Machine-learning estimates, not calculations

estimated r2SCAN predicts that mobile interstitial Cr in charge state +2 in ZrO2 (monoclinic) has a migration energy of 2.7 eV. ML-predicted r2SCAN predicts that nitrogen migration by the interstitial mechanism in Al2O3 (space group R-3c) (corundum, charge -1) has a rate-limiting migration barrier of 1.77 eV. ML-HSE06 gives O on F's site next to interstitial Cr in fluorite CaF2 (remark: shallow levels aren't counted) a +3/+2 thermodynamic level (from VBM) of 1.4 eV. estimated HSE06 gives a nearest-neighbor pair of a W_Ti substitution and niobium at a titanium site in rutile TiO2 (remark: shallow levels aren't counted) a +3/+2 thermodynamic level below the CBM of 0.7 eV.